These calculated values have been blurred a little, so none is exact.

Checked the approximate r2SCAN solute–vacancy pair binding energy (negative = repulsive) for diffusion of the Pd_Ta-V_Ta complex in bcc tantalum (Im3̄m, #229) and got about 0.23 eV.
What does approximate r2SCAN give for the solute–vacancy pair binding energy (negative = repulsive) of vacancy-mediated vanadium diffusion on the Ag sublattice in fcc silver (Fm3̄m, #225)? 0.06 eV.
Method: approximate r2SCAN; property: solute–vacancy pair binding energy (negative = repulsive); structure: diffusion of the Mo_Au-V_Au complex in fcc gold (Fm3̄m, #225); value: 0.1 eV.
For a system consisting of Mo migration by the vacancy mechanism in Ag (Fm-3m, fcc, on Ag's site, paired with a vacancy of Ag), the approximate r2SCAN solute–vacancy pair binding energy (negative = repulsive) is about 0.00 eV.
Result for diffusion of the Al_Ta-V_Ta complex in bcc tantalum (Im3̄m, #229), approximate r2SCAN level, solute–vacancy pair binding energy (negative = repulsive): 0.4 eV.
The table lists the approximate r2SCAN solute–vacancy pair binding energy (negative = repulsive) for diffusion of the Ag_Ti-V_Ti complex in hcp titanium (P6₃/mmc, #194) as 0.11 eV.
The table lists the approximate r2SCAN solute–vacancy pair binding energy (negative = repulsive) for diffusion of the Si_Al-V_Al complex in fcc aluminum (Fm3̄m, #225) as 0.11 eV.
With approximate r2SCAN, the solute–vacancy pair binding energy (negative = repulsive) for diffusion of the W_Ta-V_Ta complex in bcc tantalum (Im3̄m, #229) is 0.17 eV.
Modelling vanadium migration by the vacancy mechanism in Mo (Im-3m, bcc, on Mo's site, paired with a vacancy of Mo) with approximate r2SCAN, one finds that the solute–vacancy pair binding energy (negative = repulsive) is 0.0 eV.
